Machine-learning estimates, not calculations

Within surrogate r2SCAN meta-GGA, helium interstitial migration in InP (indium phosphide) (charge state 0) is found to have a migration barrier of 0.78 eV. Within ML-predicted HSE06 hybrid DFT, the S_N–Cr_i center in sinoite (disilicon dinitride oxide) is found to have a binding energy E_b for Fermi energy at the valence band edge (> 0 is attractive) of -1.66 eV. La on Ge's site next to Ta on Ge's site in rutile GeO2 (P42/mnm) was studied in ML-estimated HSE06 hybrid DFT, where its binding energy E_b for La_Ge× + Ta_Ge• -> (La_Ge–Ta_Ge)• (> 0 is attractive) equals 0.41 eV. Within ML-estimated r2SCAN meta-GGA, arsenic interstitial migration in ZnTe (zinc telluride) (charge state +1) is found to have a migration barrier of 0.51 eV.